# Approximate values from a learned model for possibly hypothetical materials (not simulated directly)

Compound; Space group; System; Functional; Result
Hf₂AuAl(001) surface; Amm2; -; an ML model of the study of adsorption in HSE06+D4 (starting from r2SCAN's structures); E_ads of CO (HSE06+D4) -2.66 eV
Sr₁₀ThCo₂As₂P₁₈(010) surface; Cm; -; an ML model of the study of adsorption in HSE06 (starting from r2SCAN+rVV10's structures); S adsorption energy (HSE06) -1.49 eV
InSn₄Te₅(112̄0) surface; R3̄m; -; ML-r²SCAN; adsorption energy E_ads of H at the r2SCAN level 0.45 eV
SrNi₂SnSb(110) surface; P4/nmm; -; ML-r²SCAN; r2SCAN Ead(CO) -1.93 eV
FeIn(103) surface; P4/mmm; -; ML-RPBE; RPBE ΔE_ads(*O) 0.02 eV
BaNiAlSi₂(112̄0) surface; P3m1; -; ML-r²SCAN; r2SCAN Ead(HCOO) -2.97 eV
BaSr₅AsP₃(201̄) surface; P1̄; -; ML-r²SCAN; adsorption energy E_ads of H at the r2SCAN level -0.07 eV
phosphorus(III) oxide(112̄0) surface; R3̄c; -; ML-RPBE; RPBE-calculated adsorption energy E_ads for OH 0.79 eV
Sc₃Pd₂Si₃(023) surface; Cmcm; -; ML-RPBE; RPBE ΔE_ads(*C) 1.92 eV
NiRh₂Sn₃(010) surface; Cmmm; -; an ML model of the study of adsorption in HSE06+D4 (starting from r2SCAN's structures); H adsorption energy (HSE06+D4) -0.61 eV
CuIrS3; R-3m; (0001) surface; an ML model of the study of adsorption in HSE06 (starting from r2SCAN's structures); H adsorption energy (HSE06) -0.58 eV
hafnium zirconate(100) surface; Cmmm; -; an ML model of the study of adsorption in HSE06 (starting from r2SCAN's structures); H adsorption energy (HSE06) 0.81 eV
N2MoRu3; P63/mmc; (10-12) surface; ML-RPBE; RPBE ΔE_ads(*H) -0.60 eV
Y₂Rh₃Ca₂(110) surface; I2₁3; -; ML-RPBE; RPBE-calculated adsorption energy E_ads for OOH 1.46 eV
NiPd14Sb; Amm2; (011) surface; an ML model of the study of adsorption in HSE06+D4 (starting from r2SCAN+rVV10's structures); E_ads of CO (HSE06+D4) -2.15 eV
TlV4O8; R3m; (01-15) surface; ML-RPBE; RPBE-calculated adsorption energy E_ads for OH -0.55 eV
CoRh₈(110) surface; I4/mmm; -; ML-RPBE; RPBE ΔE_ads(*O) 0.40 eV
Nb₁₅Cu₃Ni₂B₂₅(210) surface; Pm3̄m; -; ML-r²SCAN; adsorption energy E_ads of H at the r2SCAN level -0.78 eV
Sb₃Cu₂Tl₂(001) surface; P4/nmm; -; ML-r²SCAN; adsorption energy E_ads of H at the r2SCAN level 0.47 eV
MnCoIr₂(112) surface; I4̄m2; -; an ML model of the study of adsorption in HSE06+D4 (starting from r2SCAN+rVV10's structures); E_ads of CO (HSE06+D4) -2.41 eV
Ca₂Cu₅Sn₃(201) surface; Cmmm; -; an ML model of the study of adsorption in HSE06+D4 (starting from r2SCAN's structures); O adsorption energy (HSE06+D4) -0.57 eV
molybdenum diphosphide(101̄4) surface; R3̄m; -; ML-RPBE; RPBE ΔE_ads(*H) -0.26 eV
Ir₃Si(101) surface; I4/mcm; -; ML-r²SCAN; adsorption energy E_ads of H at the r2SCAN level -0.67 eV
Mg₂PtOSb₂(041) surface; Cmmm; -; ML-RPBE; RPBE ΔE_ads(*H) -0.19 eV